Surrogate-model predictions

| compound | functional | remark | work of separation W_sep [J/m^2] |
|---|---|---|---|
| Pnma LaFeO3(110) on I41/amd SrCu2O2(100) | ML-estimated r2SCAN+rVV10 | - | 1.42 |
| LuRh2(100) (Fd-3m)/PbS(100) (Fm-3m) interface | ML-estimated r2SCAN+rVV10 | this method failed a lab check: work of separation | 1.99 |
| AgMg(110)/orthorhombic perovskite-type LaInO3(100) stack | ML-estimated r2SCAN+rVV10 | this method failed a lab check: a work of adhesion's change between two substrates | 1.64 |
| Al3Sc(111)/BaO-terminated cubic perovskite-type BaZrO3(001) stack | ML-estimated r2SCAN+rVV10 | this method failed a lab check: a work of adhesion's change between two substrates | 0.84 |
| Au(111) (Fm-3m)/LuPO4(100) (I4_1/amd) interface | ML-estimated r2SCAN+rVV10 | this method failed a lab check: work of separation | 0.58 |
| Ni2In3(0001) (P-3m1)/Xe(100) (Fm-3m) interface | ML-estimated r2SCAN+rVV10 | this method failed a lab check: work of separation | 0.18 |
| CuAl(11-2) (C2/m)/Nb5Se4(100) (I4/m) interface | ML-estimated r2SCAN+rVV10 | - | 1 |
| YRh2(111) (Fd-3m)/RbLaSe2(0001) (R-3m) interface | ML-estimated r2SCAN+rVV10 | this method failed a lab check: work of separation | 0.65 |
| WN(10-10) (P-6m2)/ZnF2(100) (P4_2/mnm) interface | ML-estimated r2SCAN+rVV10 | this method failed a lab check: work of separation | 0.56 |
| Ir2Si(001) (Pnma)/ZnSiN2(100) (Pna2_1) interface | ML-estimated r2SCAN+rVV10 | this method failed a lab check: work of separation | 2.29 |
| VNi3(001) (I4/mmm)/Al2O3(01-12) (R-3c) interface | ML-estimated r2SCAN+rVV10 | this method failed a lab check: work of separation | 2.87 |
| P-3m1 SnSe2(0001) on Fm-3m K2PdCl6(111) | ML-estimated r2SCAN+rVV10 | - | 0.22 |
| Pnma TiSi(001) on Fd-3m HfMo2(100) | ML-estimated r2SCAN+rVV10 | - | 3.9 |
| NiGe(101) (Pnma)/Pt3Te4(0001) (R-3m) interface | ML-estimated r2SCAN+rVV10 | - | 1.38 |
| Re(0001)/TiSi-terminated Mn5Si3-type Ti5Si3(10−11) stack | ML-estimated r2SCAN+rVV10 | this method has passed no lab check, and failed one on pairs that react | 3.97 |
| TiGa3(001) (I4/mmm)/WO3(001) (P4/nmm) interface | ML-estimated r2SCAN+rVV10 | this method failed a lab check: work of separation | 1.53 |
| Hf5Te4(110) (I4/m)/HoTl(100) (Pm-3m) interface | ML-estimated r2SCAN+rVV10 | - | 1.78 |
| InGaP2(100) (P-4m2) [zincblende (110)]/Dy2O2Te(103) (I4/mmm) interface | ML-estimated r2SCAN+rVV10 | - | 0.76 |
| Ni5Ge3(110) (C2)/HfIr3(111) (Pm-3m) interface | ML-estimated r2SCAN+rVV10 | - | 3.8 |
| Nb5N6(0001) (P6_3/mcm)/MgO2H2(0001) (P-3m1) interface | ML-estimated r2SCAN+rVV10 | this method failed a lab check: work of separation | 1.96 |
| ZrSiO4(100) (I4_1/amd)/BP(110) (F-43m) interface | ML-estimated r2SCAN+rVV10 | - | 0.63 |
| MgAl2O4(100) (Fd-3m)/Cu2CdGeSe4(001) (I-42m) interface | ML-estimated r2SCAN+rVV10 | - | 0.87 |
| Pt(111) (Fm-3m)/SrHg(100) (Pm-3m) interface | ML-estimated r2SCAN+rVV10 | - | 3.17 |
| P6/mmm FeSn(10-10) on R-3 CaSnF6(01-12) | ML-estimated r2SCAN+rVV10 | this method failed a lab check: work of separation | 0.61 |